AgCd2GaS4 (silver cadmium gallium sulfide) [I-42m, tetragonal]
functional: ML-r²SCAN
mean linear thermal expansion at 300 K: 5.4 ppm/K

TmU7Co40Ge24 (thulium uranium cobalt germanide) [P-3m1, trigonal]
functional: ML-r2SCAN, quasi-harmonic to first order
mean linear thermal expansion at 300 K by r2SCAN: 11.1 10⁻⁶/K

intermetallic Co2MnAl [Fm-3m, cubic]
functional: ML-r²SCAN
mean linear thermal expansion at 300 K: 10.5 ppm/K

S4Al3 [I4/mmm, tetragonal]
functional: ML-r2SCAN, quasi-harmonic to first order
mean linear thermal expansion at 300 K by r2SCAN: 12.0 10⁻⁶/K

Zr3Al [Pm-3m]
functional: ML-r²SCAN
mean linear thermal expansion at 300 K: 7.6 ppm/K

ZrV3N4 [Pm-3m]
functional: ML-r²SCAN
mean linear thermal expansion at 300 K: 7.7 ppm/K

CrCo2Ni21 [P63/mmc]
functional: ML-r2SCAN, quasi-harmonic to first order
mean linear thermal expansion at 300 K by r2SCAN: 11.5 10⁻⁶/K

ScGa2Si4As3 [P31c, trigonal]
functional: ML-r²SCAN
mean linear thermal expansion at 300 K: 5.7 ppm/K

Zr2CoP (zirconium cobalt phosphide) [Amm2, orthorhombic]
functional: ML-r2SCAN, quasi-harmonic to first order
mean linear thermal expansion at 300 K by r2SCAN: 8.3 10⁻⁶/K

Y5Pd2Sb6 (yttrium palladium antimonide) [Pbam, orthorhombic]
functional: ML-r2SCAN+rVV10, quasi-harmonic to first order
mean linear thermal expansion at 300 K by r2SCAN: 12.2 10⁻⁶/K

Mg6N5 [C2/m]
functional: ML-r2SCAN, quasi-harmonic to first order
mean linear thermal expansion at 300 K by r2SCAN: 11.0 10⁻⁶/K

Mg4Ti3AlB3Mo3 [Cmcm]
functional: ML-r²SCAN
mean linear thermal expansion at 300 K: 9.4 ppm/K

intermetallic Y3Fe3Bi7Au9 [P2/m, monoclinic]
functional: ML-r2SCAN+rVV10, quasi-harmonic to first order
mean linear thermal expansion at 300 K by r2SCAN: 15.0 10⁻⁶/K

La2InBi [Cmcm]
functional: ML-r2SCAN+rVV10, quasi-harmonic to first order
mean linear thermal expansion at 300 K by r2SCAN: 10.8 10⁻⁶/K

Hf3MoN6 (hafnium molybdenum nitride) [P2_1/c, monoclinic]
functional: ML-r2SCAN, quasi-harmonic to first order
mean linear thermal expansion at 300 K by r2SCAN: 7.9 10⁻⁶/K

Sn(OH)Br [P31]
functional: ML-r2SCAN, quasi-harmonic to first order
mean linear thermal expansion at 300 K by r2SCAN: 24.7 10⁻⁶/K

Sr2Zn3O5 (strontium zinc oxide) [Cmmm, orthorhombic]
functional: ML-r²SCAN
mean linear thermal expansion at 300 K: 13.1 ppm/K

Sr6Cu3SiAg3P7 [P-6m2, hexagonal]
functional: ML-r2SCAN, quasi-harmonic to first order
mean linear thermal expansion at 300 K by r2SCAN: 14.1 10⁻⁶/K

Ba11InCuAs6P2 [C2/m]
functional: ML-r2SCAN+rVV10
mean linear thermal expansion at 300 K: 13.6 ppm/K

Hf3Ga4SiNi3Bi [P-1, triclinic]
functional: ML-r2SCAN, quasi-harmonic to first order
mean linear thermal expansion at 300 K by r2SCAN: 11.0 10⁻⁶/K

intermetallic RbKZnPb [Amm2, orthorhombic]
functional: ML-r2SCAN+rVV10
mean linear thermal expansion at 300 K: 28.0 ppm/K

La2HfO4 (lanthanum hafnium oxide) [Cmce, orthorhombic]
functional: ML-r2SCAN, quasi-harmonic to first order
mean linear thermal expansion at 300 K by r2SCAN: 8.0 10⁻⁶/K

AlNbO3 (aluminum niobium oxide) [P-6m2, hexagonal]
functional: ML-r2SCAN, quasi-harmonic to first order
mean linear thermal expansion at 300 K by r2SCAN: 4.9 10⁻⁶/K

RaLa2O4 [I-42m]
functional: ML-r2SCAN+U
mean linear thermal expansion at 300 K: 9.8 ppm/K